formula	symmetry	system	method	remark	result
Cd$_{2}$Se$_{3}$TeZn$_{2}$	C2	silver-on-cadmium substitution (Ag$_\text{Cd}$)	an ML model of the study of a defect (r2SCAN+rVV10, against HSE06's band edges, with one trapped carrier's self-interaction removed)	further charges may be stable	defect formation energy (DFE) with E$_{F}$ at the center of the band gap, under defect-favoring growth conditions 0.45 eV
Zr(0001) bonded to Ti-terminated TiB$_{2}$(0001)	-	-	ML-r2SCAN+rVV10	this method failed a lab check	work of separation (WoS) 4.21 J/m^2